# ML estimates for real and hypothetical materials

With ML-r²SCAN+rVV10, we obtain for GaSe(0001) (P6₃/mmc)/HfO₂(111) (Fm-3m) an interface dipole barrier of -0.19 eV.

Calculations on TaO₂(110) (P4₂/mnm)/CaS(100) (Fm-3m) with ML-r²SCAN+rVV10 yield an interface dipole barrier of 0.88 eV.

Calculations on LaSn₃(110) (Pm-3m)/NiF₂(100) (P4₂/mnm) with ML-r²SCAN+rVV10 yield an interface dipole barrier of -2.13 eV.

Calculations on CaS(100) (Fm-3m)/SiO₂(01-11) (P3₂21) with ML-r²SCAN+rVV10 yield an interface dipole barrier of -2.63 eV.

With ML-r²SCAN+rVV10, we obtain for RbLuS₂(10-11) (R-3m)/GaSb(110) (F-43m) an interface dipole barrier of -1.68 eV.

Calculations on Bi₂Ir₂O₇(100) (Fd-3m)/Ga₂O₃(01-12) (R-3c) with ML-r²SCAN+rVV10 yield an interface dipole barrier of -0.70 eV.

With ML-r²SCAN+rVV10, we obtain for CeO₂(111) (Fm-3m)/Sr₃BiN(110) (Pm-3m) an interface dipole barrier of 2.45 eV.

Calculations on Pm-3m SrMg(100) on P21/c As2Se3(010) with ML-r²SCAN+rVV10 yield an interface dipole barrier of -1.60 eV.

With ML-r²SCAN+rVV10, we obtain for NiWO₄(120) (P2/c)/InN(0001)A (P6₃mc) an interface dipole barrier of 0.97 eV.

Calculations on GaF₃(10-14) (R-3c)/Ta₂O₅(110) (C2/c) with ML-r²SCAN+rVV10 yield an interface dipole barrier of 2.70 eV.

With ML-r²SCAN+rVV10, we obtain for Cu₂SiS₃(010) (Cc)/MgO(100) (Fm-3m) an interface dipole barrier of 1.14 eV.

With ML-r²SCAN+rVV10, we obtain for IrGe(001) (Pnma)/KAuO₂(011) (Pmmm) an interface dipole barrier of 0.78 eV.

Calculations on I-42d CuGaS2(110) on Pbca HfO2(010) with ML-r²SCAN+rVV10 yield an interface dipole barrier of 0.60 eV.

Calculations on CuS₂(100) (Pa-3)/Li₂S(111) (Fm-3m) with ML-r²SCAN+rVV10 yield an interface dipole barrier of 0.56 eV.

Calculations on V₂AlC(0001) (P6₃/mmc)/Cs₂PtC₂(10-10) (P-3m1), coincidence cell 2 with ML-r²SCAN+rVV10 yield an interface dipole barrier of 3.06 eV.

With ML-r²SCAN+rVV10, we obtain for P4/nmm ThOTe(001) on Pnma GdAlO3(001) an interface dipole barrier of -0.10 eV.

Calculations on PtSi(101) (Pnma)/CdSnAs₂(100) (I-42d) with ML-r²SCAN+rVV10 yield an interface dipole barrier of 0.65 eV.

Calculations on P63/mmc Co(0001) on R-3m CaGa2As2(10-14) with ML-r²SCAN+rVV10 yield an interface dipole barrier of 1.47 eV.

Calculations on BaNbO₃(111) (Pm-3m)/Al₂O₃(01-12) (R-3c), coincidence cell 2 with ML-r²SCAN+rVV10 yield an interface dipole barrier of 0.37 eV.

With ML-r²SCAN+rVV10, we obtain for R-3m Bi2Te2S(0001) on P-4m2 InGaP2(100) [zincblende (110)] an interface dipole barrier of -0.36 eV.

Calculations on NaLuS₂(10-14) (R-3m)/Ba₃W₂O₉(11-23) (R-3c), coincidence cell 2 with ML-r²SCAN+rVV10 yield an interface dipole barrier of 0.55 eV.

With ML-r²SCAN+rVV10, we obtain for 4H SiC(11-20)/La₂O₂Te(102) (I4/mmm) an interface dipole barrier of 2.23 eV.

Calculations on LaAsTe(001) (Pnma)/CaMg₂Sb₂(0001) (P-3m1) with ML-r²SCAN+rVV10 yield an interface dipole barrier of 0.17 eV.

Calculations on BaF₂(110) (Fm-3m)/LaAlO₃(10-14) (R-3c), coincidence cell 2 with ML-r²SCAN+rVV10 yield an interface dipole barrier of -2.18 eV.